| Crystal | Space group | System | Theory | Migration barrier [eV] |
|---|---|---|---|---|
| calcium pyroborate (Ca<sub>2</sub>B<sub>2</sub>O<sub>5</sub>) | #46 | Ca diffusion via vacancies, ion charge: 2, path: the easiest | ML-r²SCAN on a learned potential's paths | 1.45 |
| TaPtGe | #62 | diffusion of interstitial Ge, path: the easiest | ML-r²SCAN on a learned potential's paths | 0.64 |
| Rh<sub>5</sub>S<sub>8</sub> | #12 | S diffusion via vacancies, ion charge: -2, path: the easiest | ML-r²SCAN on a learned potential's paths | 1.49 |
| Ti<sub>12</sub>SiGe<sub>3</sub>O<sub>32</sub> | #1 | O diffusion via vacancies, path: the easiest | ML-r²SCAN on a learned potential's paths | 1.06 |
| lithium aluminum telluride (LiAlTe<sub>2</sub>) | #122 | Li diffusion via vacancies, ion charge: 1, path: the easiest | ML-r²SCAN+rVV10 on a learned potential's paths | 0.53 |
| Ru | Pmmn | Ru migration by the vacancy mechanism, path: the easiest | ML-r²SCAN on a learned potential's paths | 2.01 |
| RuSe | P63/mmc | Ru migration by the vacancy mechanism, path: the easiest | ML-r²SCAN on a learned potential's paths | 1.63 |
| Cs<sub>2</sub>Se<sub>3</sub> | #36 | diffusion of interstitial Cs, ion charge: 1, path: the easiest | ML-HSE06 on a learned potential's paths | 0.19 |
| CsUTeO6 | Imma | U migration by the interstitial mechanism, charge: 2, path: the easiest | ML-r²SCAN on a learned potential's paths | 2.20 |
| Ba5V3O12Cl | P63/m | Cl migration by the vacancy mechanism, charge: 2, path: the easiest | ML-HSE06 on a learned potential's paths | 0.90 |
| SrTm<sub>2</sub>O<sub>4</sub> | #15 | diffusion of interstitial O, ion charge: 2, path: the easiest | ML-HSE06 on a learned potential's paths | 0.72 |
| Mg2ZnN | P63/mmc | Zn migration by the interstitial mechanism, path: the easiest | ML-r²SCAN on a learned potential's paths | 0.26 |
| Cu<sub>2</sub>InGaS<sub>4</sub> | #121 | Cu diffusion via vacancies, ion charge: 1, path: the easiest | ML-r²SCAN+rVV10 on a learned potential's paths | 1.08 |
| AlAgHg<sub>2</sub>Te<sub>4</sub> | #146 | diffusion of interstitial Ag, ion charge: 1, path: the easiest | ML-r²SCAN on a learned potential's paths | 0.22 |
| NaLaO(SO4) | P21/c | O migration by the vacancy mechanism, charge: -2, path: the easiest | ML-HSE06 on a learned potential's paths | 0.46 |
| magnesium sulphide (MgS) | #186 | diffusion of interstitial S, path: the easiest | ML-r²SCAN+rVV10 on a learned potential's paths | 0.59 |
| AlHfF<sub>7</sub> | #62 | F diffusion via vacancies, ion charge: -1, path: the easiest | ML-r²SCAN on a learned potential's paths | 0.44 |
| Ga<sub>3</sub>N<sub>2</sub> | #166 | diffusion of interstitial N, path: the easiest | ML-r²SCAN on a learned potential's paths | 1.47 |
| stannic oxide (SnO<sub>2</sub>) | #43 | O diffusion via vacancies, ion charge: -2, path: the easiest | ML-HSE06 on a learned potential's paths | 0.70 |
| niobium diphosphide (NbP<sub>2</sub>) | #191 | diffusion of interstitial P, path: the easiest | ML-r²SCAN on a learned potential's paths | 0.55 |
| SrPtGeO<sub>6</sub> | #163 | Pt diffusion via vacancies, ion charge: 2, path: the easiest | ML-r²SCAN+rVV10 on a learned potential's paths | 2.00 |
| Rb<sub>4</sub>TaNb<sub>3</sub>O<sub>12</sub> | #146 | Rb diffusion via vacancies, ion charge: 1, path: the easiest | ML-r²SCAN on a learned potential's paths | 1.10 |
| Ba<sub>2</sub>Ag<sub>2</sub>NiO<sub>2</sub>Se<sub>2</sub> | #139 | Ag diffusion via vacancies, ion charge: 1, path: the easiest | ML-HSE06 on a learned potential's paths | 0.13 |
| FeB-type zirconium monogermanide | - | Ge diffusion via vacancies, path: the easiest | ML-r²SCAN on a learned potential's paths | 0.73 |
| Ca<sub>2</sub>MoWO<sub>8</sub> | #1 | diffusion of interstitial Ca, ion charge: 2, path: the easiest | ML-HSE06 on a learned potential's paths | 0.41 |
| C<sub>6</sub>H<sub>10</sub>HgO<sub>2</sub> | #14 | O diffusion via vacancies, ion charge: -2, path: the easiest | ML-r²SCAN on a learned potential's paths | 1.07 |
| Li<sub>15</sub>Pa<sub>2</sub>Nb<sub>7</sub>O<sub>24</sub> | #14 | diffusion of interstitial Nb, ion charge: 2, path: the easiest | ML-HSE06 on a learned potential's paths | 1.40 |
| CrMnAlC | #164 | diffusion of interstitial Mn, path: the easiest | ML-r²SCAN on a learned potential's paths | 0.92 |
| TaSn2 | P6222 | Sn migration by the interstitial mechanism, path: the easiest | ML-r²SCAN on a learned potential's paths | 0.37 |
| Mg2Zn3Cd3S8 | Pc | S migration by the vacancy mechanism, charge: -2, path: the easiest | ML-r²SCAN on a learned potential's paths | 1.29 |
| Mg<sub>3</sub>AlInSb<sub>4</sub> | #2 | Al diffusion via vacancies, ion charge: 3, path: the easiest | ML-r²SCAN+rVV10 on a learned potential's paths | 1.17 |
| MgMoO4 | P2/c | O migration by the vacancy mechanism, charge: -2, path: the easiest | ML-HSE06 on a learned potential's paths | 1.01 |